Approximate values: calculated results with some random noise added.

When C on Si's site next to Ge on Si's site in alpha-quartz SiO2 (P3221) (remark: the host may rearrange around C_Si–Ge_Si(-2)) is treated with approximate PBE0, the (0/2−) charge transition level above the VBM is 7.05 eV.
In the approximate PBE0 description of the point defect Ca_La in rhombohedral perovskite LAO, the (+/0) charge transition level above the VBM is 0.29 eV.
Question: For Ta-vacancy-assisted migration of Ta-site Mo in bcc tantalum metal, what is the barrier to long-range migration in three dimensions in approximate r2SCAN meta-GGA? Answer: 1.3 eV.
Note on the TiTe2–1L-GaTe interface: ideal work of separation (unrelaxed) with approximate r²SCAN+rVV10 is 0.46 J m⁻².
For a system consisting of the point defect Si_B in h-boron nitride, the approximate PBE0 (0/−) charge transition level above the VBM is 4.54 eV.
Next is a Bi2Te2S/SnS2 van der Waals heterostructure (remark: this method failed a lab check: barrier for holes), where approximate r²SCAN+rVV10 with HSE06 band edges puts the VBM of SnS2 relative to Bi2Te2S at about -1.48 eV.
The table lists the approximate HSE06 hybrid DFT pairing energy ((P_Si-Ti_Si) (q = 0) formed from P_Si (q = +1) + Ti_Si (q = -1), positive means attraction) for the Ti_Si-P_Si complex in β-silicon nitride as about 1.32 eV.
The approximate r2SCAN meta-GGA value of the (0/−) charge transition level above the VBM for the Cr_i-Zn_Si complex in c-silicon is 0.90 eV.
Based on approximate r2SCAN meta-GGA, the (2+/+) charge transition level above the VBM for the V_Zn-N_O complex in IGZO (P2/m, ordered alloy) (remark: N_O–v_Zn(+2) can rearrange into a lower defect; the host may rearrange around N_O–v_Zn(+2); the host may rearrange around N_O–v_Zn(+1); N_O–v_Zn can rearrange into a lower defect) is estimated at about 0.4 eV.
Note that the approximate HSE06 hybrid DFT pairing energy ((Hf_Y-O_i) (q = +1) formed from Hf_Y (q = +1) + O_i (q = 0), positive means attraction) for the O_i-Hf_Y complex in C-type yttria is about 0.14 eV.
Within approximate r2SCAN meta-GGA, the segregation energy per point defect for a (10-14) grain boundary in Ru with O in hole 1 and C for its roomy atom and S for its tight atom comes to -1.94 eV.
The approximate r²SCAN (VASP, on a learned potential's structure, coarse mesh) number for the segregation energy per point defect of a Σ5(210) Rh GB with C_i at site 1 is -0.24 eV.
At the approximate r2SCAN meta-GGA level, the E(interstitial in GaAs bulk) − E(main interface site) for H as an interstitial at the interface of Al0.5Ga0.5As on GaAs(001) (1.56×10¹⁴ per cm²) is 0.09 eV.
In the case of substitutional C on Ge or Si sites at the Si0.75Ge0.25/Si(001) interface (0.42·10¹⁴ at./cm²) (remark: the alloy is an ordered stand-in), the band offset shift (Si0.75Ge0.25 − Si) from approximate r2SCAN meta-GGA is about 0.00 eV.
The site energy w.r.t. the main interface site (substituting for Ga, 1st GaAs atomic layer) that approximate r2SCAN meta-GGA assigns to manganese sitting on gallium or indium sites where the In0.25Ga0.75As layer meets the underlying GaAs(001) (1.56·10¹⁴ at./cm²) is about 0.2 eV.
Result for substitutional B on Si site 1 (1 Ti and 4 Si neighbors) in layer 1 of the a-Ti0.50Si0.50/Si interface (sample 23), approximate r²SCAN (Ansatz, on VASP's structure) level, E_seg (bulk → site): -0.85 eV.
Density functional theory with approximate HSE06 hybrid DFT puts the pairing energy (EF at midgap, positive means attraction) for Zn on Si's site next to interstitial H in diamond cubic Si (Fd-3m) at about 1.6 eV.
What does approximate r2SCAN meta-GGA give for the barrier to long-range migration in three dimensions of H_i migration in zincblende boron arsenide (q = -1)? 1.08 eV.
